# Output of a DFT surrogate for possibly hypothetical materials

Ba2NiGe2 (space group P21/m), Ni and Ge on each other's sites, charge: 0 by ML-DFT (r2SCAN) => formation energy of a pair of neighbouring anti-site defects 1.19 eV